cubic xenon (110)/cubic ScNiBi (100) heterojunction; ML-r²SCAN+rVV10 with HSE06 band edges; hole barrier from Xe into ScNiBi -5.44 eV
orthorhombic InGaN$_2$ (100) [wurtzite (11-20)]/trigonal tellurium (10$\bar{1}$0) heterojunction; ML-r²SCAN+rVV10 with HSE06 band edges; hole barrier from InGaN$_2$ into Te -1.34 eV
cubic zinc gallate (110)/tetragonal Ba$_4$Sb$_2$O (001) heterojunction; ML-r²SCAN+rVV10 with HSE06 band edges; hole barrier from ZnGa$_2$O$_4$ into Ba$_4$Sb$_2$O -3.89 eV
tetragonal rubidium tetrafluoroaluminate (001)/monoclinic LiTa$_3$O$_8$ (110) heterojunction; ML-r²SCAN+rVV10 with HSE06 band edges; hole barrier from RbAlF$_4$ into LiTa$_3$O$_8$ 1.03 eV
F-43m InAs(100) on Pmc21 AlInN2(100) [wurtzite (11-20)]; ML-r²SCAN+rVV10 with HSE06 band edges; hole barrier from InAs into AlInN$_2$ 1.25 eV
cubic gadolinium stannate (110)/cubic VFeSb (110) heterojunction; ML-r²SCAN+rVV10 with HSE06 band edges (remark: 4f levels left out); hole barrier from Gd$_2$Sn$_2$O$_7$ into VFeSb -2.74 eV
cubic cadmium selenide (110)/cubic magnesium sulfide (100) heterojunction; ML-r²SCAN+rVV10 with HSE06 band edges; hole barrier from CdSe into MgS 0.38 eV
rhombohedral MgPSe$_3$ (0001)/cubic germanium (111) heterojunction, fit 3; ML-r²SCAN+rVV10 with HSE06 band edges; hole barrier from MgPSe$_3$ into Ge -1.86 eV
cubic lithium bromide (110)/AgPdS$_2$ (103) (I$\bar{4}$2d) heterojunction, fit 4; ML-r²SCAN+rVV10 with HSE06 band edges; hole barrier from LiBr into AgPdS$_2$ -1.50 eV
tetragonal Zr$_3$GeO$_8$ (001)/tetragonal strontium peroxide (001) heterojunction; ML-r²SCAN+rVV10 with HSE06 band edges; hole barrier from Zr$_3$GeO$_8$ into SrO$_2$ -1.58 eV
tetragonal strontium hydride chloride (001)/titanium dioxide (110) (P4$_2$/mnm) heterojunction; ML-r²SCAN+rVV10 with HSE06 band edges; hole barrier from SrHCl into TiO$_2$ 1.16 eV
monoclinic nickel tungstate (010)/trigonal lanthanum oxide (0001) heterojunction; ML-r²SCAN+rVV10 with HSE06 band edges; hole barrier from NiWO$_4$ into La$_2$O$_3$ -0.53 eV
cubic beryllium sulfide (110)/hexagonal molybdenum ditelluride (0001) heterojunction; ML-r²SCAN+rVV10 with HSE06 band edges; hole barrier from BeS into MoTe$_2$ -1.99 eV
rhombohedral RbLaO$_2$ (0001)/cubic gallium nitride (110) heterojunction, fit 2; ML-r²SCAN+rVV10 with HSE06 band edges; hole barrier from RbLaO$_2$ into GaN 2.22 eV
tetragonal hafnium oxide (101)/orthorhombic zinc orthostannate (001) [spinel (100)] heterojunction; ML-r²SCAN+rVV10 with HSE06 band edges; hole barrier from HfO$_2$ into Zn$_2$SnO$_4$ -1.06 eV
orthorhombic zirconia (110)/tetragonal copper indium telluride (001) heterojunction; ML-r²SCAN+rVV10 with HSE06 band edges; hole barrier from ZrO$_2$ into CuInTe$_2$ -3.06 eV
P63/m Si3N4(11-20) on P-1 Ca2V2O7(100); ML-r²SCAN+rVV10 with HSE06 band edges; hole barrier from Si$_3$N$_4$ into Ca$_2$V$_2$O$_7$ 1.63 eV
orthorhombic yttrium fluoride (010)/cubic boron arsenide (110) heterojunction; ML-r²SCAN+rVV10 with HSE06 band edges; hole barrier from YF$_3$ into BAs -6.11 eV
P43212 Cu2S(100) on I41/amd HfSiO4(101); ML-r²SCAN+rVV10 with HSE06 band edges; hole barrier from Cu$_2$S into HfSiO$_4$ 2.35 eV
Pn-3m Cu2O(111) on Fm-3m SrSe(100); ML-r²SCAN+rVV10 with HSE06 band edges; hole barrier from Cu$_2$O into SrSe 0.57 eV
orthorhombic iron diphosphide (010)/cubic strontium selenide (100) heterojunction; ML-r²SCAN+rVV10 with HSE06 band edges; hole barrier from FeP$_2$ into SrSe -0.04 eV
cubic scandium oxide (100)/orthorhombic phosphorus (010) heterojunction; ML-r²SCAN+rVV10 with HSE06 band edges; hole barrier from Sc$_2$O$_3$ into P -3.21 eV
orthorhombic indium(I) iodide (111)/rhombohedral IGZO (11$\bar{2}$0) heterojunction; ML-r²SCAN+rVV10 with HSE06 band edges; hole barrier from InI into InGaZnO$_4$ 2.58 eV
cubic barium stannate (100)/cubic strontium sulfide (100) heterojunction; ML-r²SCAN+rVV10 with HSE06 band edges; hole barrier from BaSnO$_3$ into SrS -1.56 eV